Estimates for ideal, clean interfaces

formula & method & remark & result \\
\hline
cubic YP(100) covered by tetragonal BaNb4O6(100) & ML-predicted r²SCAN+rVV10 & - & work of separation per unit area 2.04 J m-2 \\
Pm-3m UO3(100) on Pnma LaAsTe(001) & ML-predicted r²SCAN+rVV10 & - & work of separation per unit area 1.28 J m-2 \\
tetragonal TaAs(103) covered by cubic Laves phase LuIr2(100) & ML-predicted r²SCAN+rVV10 & - & work of separation per unit area 2.97 J m-2 \\
Pm-3m ScRh3(110) on Fm-3m Al(100) & ML-predicted r²SCAN+rVV10 & - & work of separation per unit area 5.2 J m-2 \\
Pnma Ir3Si4(100) on P-4m2 AlInP2(100) [zincblende (110)] & ML-predicted r²SCAN+rVV10 & this method failed a lab check: work of separation & work of separation per unit area 1.85 J m-2 \\
face-centered cubic Pt(111) covered by L12 TmIn3(111) & ML-predicted r²SCAN+rVV10 & - & work of separation per unit area 3.67 J m-2 \\
hexagonal WN(10-12) covered by Co2Si-type Ni2Ge(100) & ML-predicted r²SCAN+rVV10 & - & work of separation per unit area 3.88 J m-2 \\
hexagonal ScAl3C3(0001) covered by CaFe2O4-type SrY2O4(100) & ML-predicted r²SCAN+rVV10 & - & work of separation per unit area 2.33 J m-2 \\
orthorhombic Ba2PdF6(100) covered by bcc Cr(110) & ML-predicted r²SCAN+rVV10 & this method failed a lab check: work of separation & work of separation per unit area 1.24 J m-2 \\
Y(0001) deposited on BeAl2O4(101) & ML-predicted r²SCAN+rVV10 & this method failed a lab check: a work of adhesion's change between two substrates & interface separation energy 2.16 J m-2 \\
cubic Mg2Si(111) covered by rhombohedral Bi3Se4(0001) & ML-predicted r²SCAN+rVV10 & this method failed a lab check: work of separation & work of separation per unit area 0.73 J m-2 \\
Pm-3m NbRh3(100) on P63/mmc GaSe(0001) & ML-predicted r²SCAN+rVV10 & this method failed a lab check: work of separation & work of separation per unit area 1.33 J m-2 \\